At the ML-r2SCAN+rVV10 with HSE06 band edges level, MoSSe monolayer (S side down) supported on Rh(111) (remark: this method failed a lab check) shows a Schottky barrier height for electrons of 0.74 eV.
According to ML-hybrid DFT (HSE06), Ba8Fe8Te3O21 (P-1) has an estimated band gap E$_g$ of 1.96 eV.
At the ML model of a dielectric-dependent hybrid + SOC level, La0.5Bi0.5Sc0.5In0.5O3/CaHfO3 on NdScO3(001) (remark: this method failed a lab check) shows a conduction-band edge of CaHfO$_3$ above that of La$_{0.5}$Bi$_{0.5}$Sc$_{0.5}$In$_{0.5}$O$_3$ of 1.56 eV.
At the ML-DFT (r2SCAN) level, S-doped Pt at 900 K shows a grain-boundary segregation free energy ΔG$_{seg}$ of -1.14 eV.